BaHo4O8Rb2 (P1) | ML-r²SCAN | effective hole mass: 3.5 m_0
(103)-oriented AgNiTa surface (I4mm) | an ML model of the study of adsorption in HSE06 (starting from r2SCAN+rVV10's structures) | HSE06-calculated sulfur adsorption energy ΔE_S: -2.89 eV
Gd6O12Te (P32) | ML-GW (G₀W₀@r2SCAN) | estimated electronic band gap: 5.26 eV
TiZn3 on Si(111), with segregated Zr | ML-r2SCAN with HSE06 band edges (remark: this method failed a lab check) | electron barrier height: 0.28 eV
Be2B2O5 (Amm2) | ML-r²SCAN | B0: 217 GPa
AlAsGa3Ru2Si (Pc) | ML-r²SCAN | B0: 144 GPa
BaC8Ca3Ga8 (P4/mbm) | ML-r²SCAN | plasma energy: 1.82 eV
(010)-oriented Cd2GaNaTe4 surface (Pmn21) | ML-r²SCAN | IP: 5.46 eV
KLaTe2(01-12)/PbBi2S4(001) stack | ML-r2SCAN+rVV10 with HSE06 band edges | valence band offset Ev(KLaTe2) − Ev(PbBi2S4): 0.58 eV
film of crystalline Ni3W on a-HfSiO4, with 7 O/nm² at the interface | ML-r²SCAN (remark: a learned potential made the glass) | work per unit area to separate the interface without relaxation: 1.41 J/m^2
O14P2Ti3W (P1) | ML-r2SCAN and HSE06 | total (electronic + ionic) dielectric constant: 18.2
C6Nb2UV3 (P63/mcm) | ML-r²SCAN | ΔEf: -0.53 eV per atom
Au(111) on SrMoO4(001) (scheelite structure) | ML-r2SCAN+rVV10 (remark: this method failed a lab check) | interfacial work of separation: 0.49 J/m^2
amorphous tantalum-boron-carbon (5 at.% Ta, 27 at.% B and 68 at.% C, ρ = 2.945 g/cm³) | ML-r2SCAN+rVV10 (remark: a learned potential made the glass) | Young's modulus: 522 GPa
Ba2Ga2Se5 (Pbca), Se-on-Ga antisite | ML-HSE06 (remark: further charges may be stable) | (+1/0) CTL above the VBM: 0.95 eV
Be3Hg2Nb3O13Tl (P-1) | ML-r²SCAN | B0: 59 GPa
GaAs1−xSbx (x = 0.8125)/aluminum arsenide heterojunction on a (001) GaSb substrate | ML-HSE06 + SOC (remark: this method failed a lab check) | valence band offset Ev(GaAs0.1875Sb0.8125) − Ev(AlAs): 0.79 eV
(10-1)-oriented CaFeMgO6Ta surface (Pc) | ML-r²SCAN | IP: 5.51 eV
La0.5Bi0.5ScO3/Ba0.5Pb0.5TiO3 on GdScO3(001) | an ML model of a dielectric-dependent hybrid + SOC (remark: this method failed a lab check) | conduction band offset Ec(Ba0.5Pb0.5TiO3) − Ec(La0.5Bi0.5ScO3): -1.35 eV
(001)-oriented BaO8P2Si surface (C2/m), from the bulk band edges | ML-r²SCAN | IP: 3.99 eV
Cs2Sc4CuAgS8 (P2/m) | ML-r2SCAN and r2SCAN+rVV10 | total (electronic + ionic) dielectric constant: 16.9
I4/mmm MoSi2(001) on I41/a SrZnF4(101) | ML-r2SCAN+rVV10 with HSE06 band edges (remark: this method failed a lab check) | electron barrier height: 2.05 eV
amorphous arsenic-tellurium-selenium (25 at.% As, 71 at.% Te and 4 at.% Se) | ML-r2SCAN+rVV10 (remark: a learned potential made the glass) | Young's modulus: 18.7 GPa
MgLa3N4 (Cmmm) | ML-r²SCAN | plasma energy: 2.40 eV